Surrogate-model predictions for possibly hypothetical materials (not simulated directly)

With ML-r2SCAN+rVV10, we obtain for the TiGeTe homobilayer (remark: this method failed a lab check) a work of adhesion (Wad) of 0.46 J/m².

Calculations on bilayer YTe2Se with ML-r2SCAN+rVV10 (remark: this method failed a lab check) yield a work of adhesion (Wad) of 0.39 J/m².